Machine-learning estimates, not calculations

## zircon-type HfSiO₄, Ag–Sr complex (Ag_Si–Sr_Hf)
surrogate HSE06 results
remark: shallow levels aren't counted
trap level Et − Ev (4-/5-): 3.55 eV

## zinc-blende GaAs (F-43m, no. 216), Na–Cu complex (Na_Ga–Cuᵢ)
estimated HSE06 results
remark: shallow levels aren't counted
trap level Et − Ev (0/-): 0.11 eV

## zinc-blende SiGe (F-43m), As on Ge's site next to P on Ge's site, an ordered alloy
ML-HSE06 results
remark: shallow levels aren't counted
trap level Et − Ev (2+/+): 0.86 eV

## monoclinic Ga₂O₃, W–Cr complex (W_Ga–Crᵢ)
ML-predicted HSE06 results
remark: shallow levels aren't counted
trap level Et − Ev (+/0): 3.74 eV

## monoclinic ZrO2 (P21/c), Al on Zr's site next to Ta on Zr's site
ML-estimated HSE06 results
remark: shallow levels aren't counted
trap level Et − Ev (0/-): 4.82 eV

## hexagonal BN, Mn–O complex (Mnᵢ–Oᵢ)
ML-estimated HSE06 results
remark: shallow levels aren't counted
trap level Et − Ev (2+/+): 0.55 eV

## monoclinic HfO2 (P21/c), N on O's site next to Sn on Hf's site
ML-predicted HSE06 results
remark: shallow levels aren't counted
trap level Et − Ev (4+/3+): 1.08 eV

## cubic diamond (C), P–H complex (P_C–Hᵢ)
ML-HSE06 results
remark: shallow levels aren't counted
trap level Et − Ev (2+/+): 0.53 eV

## copper oxide (Cu₂O) (Pn-3m, no. 224), P–W complex (P_Cu–W_Cu)
surrogate HSE06 results
remark: shallow levels aren't counted
trap level Et − Ev (2+/+): 0.41 eV

## wurtzite GaN, F–Ga complex (F_N–Gaᵢ)
ML-HSE06 results
remark: shallow levels aren't counted
trap level Et − Ev (+/0): 3.02 eV

## zinc-blende AlAs (F-43m), Zn on Al's site next to a vacancy of Al
ML-predicted HSE06 results
remark: shallow levels aren't counted
trap level Et − Ev (+/0): 0.04 eV

## 4H-SiC, O–Be complex (O_C–Beᵢ)
surrogate HSE06 results
remark: shallow levels aren't counted
trap level Et − Ev (+/0): 2.21 eV